ML-r²SCAN predicts that SnGeS3 (space group P1, No. 1) (remark: without LO-TO splitting) has a top zone-centre optical mode of 408 cm⁻¹. ML-r2SCAN+rVV10 gives PbSc2Se4 (space group Pnma, No. 62) a mh* of 0.79 m0. ML-HSE06 predicts that the YCrO3(121) surface (space group Pnma, No. 62) (from the bulk band edges) has an IP of 6.75 eV. ML-r²SCAN gives LiFe4N4 (space group P21/m, No. 11) an E_f of -0.17 eV/atom.